Surrogate-model predictions

When the P–Cu complex (P_Si–Cu_i) in alpha-quartz SiO2 (P3221) is calculated with surrogate HSE06 hybrid DFT (remark: shallow levels aren't counted), the transition level ε(0/+2) measured from the VBM is 3.85 eV. We ran estimated HSE06 hybrid DFT on Y on Ga's site next to interstitial Ni in beta-Ga2O3 (C2/m) (remark: shallow levels aren't counted) and found that its transition level ε(+1/+2) measured from the VBM is 2.48 eV. When Ba on Hf's site next to interstitial Hf in monoclinic HfO2 (P21/c) is calculated with surrogate HSE06 hybrid DFT (remark: shallow levels aren't counted), the transition level ε(+2/+4) measured from the VBM is 0.53 eV.